ML-r²SCAN+rVV10 predicts that glassy B₂O₃-doped ZnO (17.6 mol% B₂O₃) (remark: a learned potential made the glass) has a density of 4.56 g/cc.
ML-r²SCAN+rVV10 predicts that glassy Na₀.₆₇Hf₀.₂₆La₀.₀₇OxNy (N/(N+O) = 0.46) (remark: a learned potential made the glass) has a density of 5.12 g/cc.
ML-r²SCAN+rVV10 predicts that amorphous In96Hf4 oxynitride with 77% N (remark: a learned potential made the glass) has a density of 7.05 g/cc.
ML-r²SCAN+rVV10 predicts that glassy SnO₂-GeO₂-HfO₂-ZnO (32 mol% GeO₂, 10 mol% HfO₂ and 6 mol% ZnO, balance SnO₂) (remark: a learned potential made the glass) has a density of 6.11 g/cc.
ML-r²SCAN+rVV10 gives glassy Sc₀.₉₂Ta₀.₀₈O₁.₅₈ (remark: a learned potential made the glass) a density of 4.35 g/cc.
ML-r²SCAN+rVV10 gives glassy Te₀.₅₃Ti₀.₄Hf₀.₀₇O₂ (remark: a learned potential made the glass) a density of 5.20 g/cc.
ML-r²SCAN+rVV10 gives amorphous Si54Ca46 oxynitride with 42% N (remark: a learned potential made the glass) a density of 2.92 g/cc.
ML-r²SCAN+rVV10 gives amorphous Hf51Sr42Zr7 oxide (remark: a learned potential made the glass) a density of 6.88 g/cc.